Estimates, from a fitted model

For each compound: ML-estimated band gap energy [eV]; ML-estimated ion-clamped dielectric constant; ML-estimated bulk modulus [GPa]
Na0.44K0.56AsSe2: 1.9, 6.1, 17.7
Eu3As6O6N8 (P-3): 2.2, 4.80, 71
ZnIn2Te2.63Se1.37: 1.5, 7.8, 34.3
NdBiIn2O6: 2.8, 5.01, 144
Bi2B18H42I9N3: 2.5, 3.51, 11.6
V4AlGdO13: 2.8, 3.93, 76
CsW3Cl9: 2.2, 3.91, 20.3
N0.3O0.7: 3.2, 2.84, 11.2
K2BaCr2O8: 2.7, 3.48, 41.9
KSr3ScSe4S: 2.5, 5.1, 44.2
LiYNiWO6: 3.0, 4.43, 145
PbTe0.45Se0.35Cl0.19F0.01: 0.50, 20.2, 42.5
NaHfScS4 (Imma): 2.2, 5.8, 53
Si0.69W0.31S0.2Se1.8 (P63/mmc): 1.4, 8.0, 27.8
Sr3FeS4Cl (Pnma): 1.6, 4.87, 47.4
BBa2SbSe5: 1.9, 6.5, 28.9
CoSe2NBr4: 2.5, 4.56, 11.0
KRb(PSe4)2: 2.3, 5.2, 14.2
Sr2LiAlS4: 3.9, 4.50, 51
MnFeBr4: 4.1, 3.81, 19.2
NaAlS0.7Se1.3: 3.6, 4.18, 30.1
Cs2ZnGe3O8: 5.0, 2.75, 47.7
Si0.01Ge0.99: 0.72, 16.2, 73
Cu6P2SeO13: 2.6, 3.79, 77
Hg15Br12Sb2Se12: 2.2, 6.2, 22.3
RbCo0.6Pb1.4Cl5 (Pnma): 3.4, 3.46, 19.8
Ba2Bi2S6: 1.3, 9.1, 41.2
CuGa3S2: 1.6, 8.8, 68
AgBi2Br7: 2.3, 5.5, 18.9
Y0.95Eu0.05PO4: 8.3, 3.02, 145
MnBO3 (Pnma): 2.0, 4.37, 144
La2ZrO5: 5.0, 4.22, 129